The numbers that follow are not calculations or measurements: all are machine-learned estimates of what the specified method would give. Some random noise has been added.

The estimated HSE06 pair binding energy (neutral pair from neutral constituents, isolated defects minus complex) for the complex formed by tin at a substitutional site and barium at a substitutional site (SnSi–BaSi) in diamond cubic Si is 0.20 eV.
System: an interface between ZrGe and Si(111) containing an extra S atom between lattice sites (remark: an idealized interface); functional: estimated r2SCAN; segregation energy (best interface site versus semiconductor bulk, negative values favour pile-up): -2.5 eV.
In estimated r2SCAN+rVV10, the relaxed adhesion energy (work per area to split the interface, minimized over which surface keeps the impurity) associated with the Au(111)/C40-type TaSi₂(112̄1) interface after the addition of C at a dose of 5.2e14 cm^-2 (remark: this method has passed no lab check, and failed one on pairs that react) is about 2.07 J/m^2.
Estimated HSE06 interstitial binding energy (relative to the existing neutral cluster and a distant neutral interstitial, positive if bound) for one Fe atom in an interstitial position held at a vacancy decorated with two Al on adjacent substitutional sites in Si: 2.5 eV.
